A fitted model's guesses for known or invented materials.

When La₂S₆O₂₁ (P1̄) is calculated with ML-r²SCANh (remark: without LO-TO splitting), the highest zone-center phonon frequency is 1403 cm⁻¹.

When LaPt₅ in contact with boron phosphide (001) is calculated with ML-r²SCAN with HSE06 band edges (remark: this method failed a lab check), the electron barrier is 1.3 eV.

We ran an ML model of a dielectric-dependent hybrid + spin-orbit coupling on SrSnO3/Ca0.5Pb0.5HfO3 on Ba0.5Sr0.5ZrO3(001) (remark: this method failed a lab check) and found that its electron barrier from the first layer into the second is 2.0 eV.

We ran ML-r²SCAN+rVV10 on the (010) face of SnPd₃O₆ (Cmmm) and found that its surface energy is 1.4 J/m².

When the (202̄1) face of Ir₅Sr (P6/mmm) is calculated with ML-r2SCAN meta-GGA, the work function is 4.0 eV.

We ran ML-r2SCAN meta-GGA on the a-ZrO₂/La₃Cr interface (remark: a learned potential made the glass; this method failed a lab check) and found that its effective work function is 3.6 eV.

We ran ML-r²SCAN+rVV10 with HSE06 band edges on a platinum(111) contact to 1L lead iodide (remark: this method failed a lab check) and found that its electron barrier is 0.6 eV.

When AuPt₆Zr (P4/mmm) is calculated with ML-DFT (PBEsol), the shear modulus is 80 GPa.